Learned estimates of DFT results (not calculations):

monolayer MoSe2 on NbSe2 / ML-r2SCAN+rVV10 with HSE06 band edges (remark: this method failed a lab check) / Schottky barrier height for electrons: 1.63 eV
NbN(100) contact to single-layer WSSe (Se side down) / ML-r2SCAN+rVV10 with HSE06 band edges (remark: this method failed a lab check) / Schottky barrier height for electrons: 0.35 eV
Al(100) contact to single-layer MoSSe (S side down) / ML-r2SCAN+rVV10 with HSE06 band edges (remark: this method failed a lab check) / Schottky barrier height for electrons: 0.39 eV
Rh(110) contact to single-layer Bi₂Te₃ / ML-r2SCAN+rVV10 with HSE06 band edges (remark: this method failed a lab check) / Schottky barrier height for electrons: -0.48 eV
Ru(101̄1) contact to single-layer HfS₂ / ML-r2SCAN+rVV10 with HSE06 band edges (remark: this method failed a lab check) / Schottky barrier height for electrons: 0.49 eV
monolayer MoSSe (S side down) on In(001) / ML-r2SCAN+rVV10 with HSE06 band edges (remark: this method failed a lab check) / Schottky barrier height for electrons: 0.26 eV
TaC(100) contact to single-layer h-BN / ML-r2SCAN+rVV10 with HSE06 band edges (remark: this method failed a lab check) / Schottky barrier height for electrons: 2.00 eV
VSe₂ contact to single-layer GeS / ML-r2SCAN+rVV10 with HSE06 band edges (remark: this method failed a lab check) / Schottky barrier height for electrons: 1.90 eV
Cu(110) contact to single-layer ZrSe₂ / ML-r2SCAN+rVV10 with HSE06 band edges (remark: this method failed a lab check) / Schottky barrier height for electrons: 0.24 eV
NiAl(110) contact to single-layer Sb₂Te₃ / ML-r2SCAN+rVV10 with HSE06 band edges (remark: this method failed a lab check) / Schottky barrier height for electrons: -0.26 eV
PdBi₂ contact to single-layer PdS₂ / ML-r2SCAN+rVV10 with HSE06 band edges (remark: this method failed a lab check) / Schottky barrier height for electrons: 0.40 eV
monolayer GaSe on Cd(0001) / ML-r2SCAN+rVV10 with HSE06 band edges (remark: this method failed a lab check) / Schottky barrier height for electrons: 0.51 eV